Learned estimates of DFT results for materials that may not exist.

titanium nitride (001) on rhenium diboride (10−10) (rhenium diboride type)
functional: ML-r2SCAN+rVV10
remark: this method failed a lab check
equilibrium wetting angle θeq: 64 degrees

Rb₄Ga₄Ge₁₉ [No. 218]
functional: ML-r²SCAN
crystal density: 5.2 g cm⁻³

In₆Ga₃P₂XeF₂₉ [No. 2]
functional: ML-r2SCAN+rVV10
predicted smallest direct band-gap energy Eg,dir: 2.3 eV

Y₂AlSi₂ [No. 127]
functional: ML-r²SCAN
interband imaginary permittivity ε″ at 0.5 eV: 23

Li3MgPt8 [R3m]
functional: ML-r²SCAN
reflectance R(λ_dip): 58 %

Sr₂PtCeO₆ [No. 12]
functional: ML-r2SCAN shifted to the HSE06 gap
double refraction for 589 nm light: 0.07

Rb₄U₃O₁₀ [No. 65]
functional: ML-r2SCAN+U shifted to the HSE06 gap
double refraction for 589 nm light: 0.016

BaMg₂NiGe [No. 107]
functional: ML-r²SCAN
second-order elastic constant C13: 33 GPa